Rough figures, taken from calculations and perturbed at random.

For largely disordered AlMg on amorphous ZrO2 with 4.5 O/nm² between them (remark: a learned potential made the glass; doubtful), approximate r2SCAN with HSE06 band edges gives the p-type Schottky barrier height as 4.61 eV.
Evaluating the pairing energy (isolated defects minus complex) for neutral pair from neutral constituents for the Si–F complex (SiZn–FO) in B4 zinc oxide with approximate HSE gives -1.43 eV.
For the highest saddle-point energy for solute jumps of migration of the Cr_Cu–V_Cu pair in fcc copper, approximate r²SCAN yields 0.2 eV.
For the interface of PbTi₀.₇₅Sn₀.₂₅O₃ with Pb₀.₅Ba₀.₅TiO₃ on a (001) SrTiO₃ substrate (remark: this method failed a lab check: barrier for electrons), approximate dielectric-dependent hybrid + SOC gives the ΔE_c (Ba₀.₅Pb₀.₅TiO₃ relative to PbSn₀.₂₅Ti₀.₇₅O₃) as -0.10 eV.
Method: approximate HSE; property: E_c − ε(2+/+); structure: the Sn–Ge complex (SnC–GeC) in carbon (No. 227) (remark: Ge_C–Sn_C(+2) may not be converged; Ge_C–Sn_C(+1) may not be converged); value: 4.8 eV.
The short answer is that the approximate HSE ε(0/2-) − E_v for the Ti–Ge complex (TiZr–GeZr) in monoclinic zirconia is 3.44 eV.
Using approximate r²SCAN, we find that the energy to transfer the dopant from the Al₀.₅Ga₀.₅As interior to the interface for Se_As at the Al₀.₅Ga₀.₅As/GaAs(001) interface (1.56×10¹⁴/cm²) is about 0.01 eV.
Our approximate HSE estimate of the pairing energy (isolated defects minus complex) for (Zn_Ga–V_Ga) (q = -1) formed from Zn_Ga (q = -1) + V_Ga (q = -1) + h⁺ for the vacancy–Zn complex (VGa–ZnGa) in CuAu-I ordered InGaAs₂ (long-range-ordered alloy) (remark: Zn_Ga–v_Ga(-1) can rearrange into a lower defect; Zn_Ga–v_Ga can rearrange into a lower defect; v_Ga can rearrange into a lower defect) is about 0.17 eV.
When the vacancy–S complex (VAs–SAs) in CuAu-type InGaAs₂ (long-range-ordered alloy) is treated with approximate HSE, the ε(2+/0) − E_v is about 0.3 eV.
In this work, the metastable E_c − ε(2+/+) for Ga on Mg's site next to Sc on Mg's site in MgO (Fm-3m) at the approximate HSE level is about 0.7 eV.
In approximate HSE, the impurity energy difference (AlN bulk minus GaN bulk) associated with H_i at the AlN/GaN(0001) heterointerface (2.85×10¹⁴/cm²) is -0.19 eV.
The table lists the approximate HSE pairing energy (isolated defects minus complex) for neutral pair from neutral constituents for the Si–B complex (Siᵢ–B_Si) in diamond cubic silicon as about 1.5 eV.
Note on As migration by the vacancy mechanism in Si3N4 (P63/m, β-phase, on N's site, paired with a vacancy of N, charge +1): migration barrier E_m in the [0 0 1] direction with approximate HSE is 5.01 eV.
The table lists the approximate r2SCAN (Ansatz, on a learned potential's structure, mesh ang: 24, spin orbit: True) per-defect segregation energy for a Σ3(112) GB in W with Si segregated to the small-volume substitutional site as about -0.58 eV.
With approximate HSE, the energy change on moving the impurity from bulk silicon to the interface for Cl as an interstitial at the interface of Si0.5Ge0.5 on Si(001) (1.69×10¹⁴ per cm²) (remark: the alloy is an ordered stand-in) is -0.11 eV.
Here the site energy when replacing a host atom in the second germanium atomic layer, with the main interface site taken as zero for Sn_Ge or Sn_Si at the Si₀.₅Ge₀.₅/Ge(001) heterointerface (1.55×10¹⁴/cm²) (remark: the alloy is an ordered stand-in) is given by approximate r²SCAN as 0.05 eV.
Within the approximate HSE approximation, the pairing energy (isolated defects minus complex) for E_F at the VBM for the vacancy–O complex (VS–OS) in tungstenite (tungsten disulfide) (No. 194) takes the value -0.07 eV.
